## amorphous Si0.6Nb0.4O2.2 on monolayer MoS2
ML-r²SCAN with hybrid band edges results
remark: a learned potential made the glass; this method failed a lab check
electron tunneling barrier: 1.04 eV

## amorphous Ge0.8Sr0.2O1.18N0.41
ML-r²SCAN+rVV10 results
remark: a learned potential made the glass
energy of formation from the elements: -1.61 eV/atom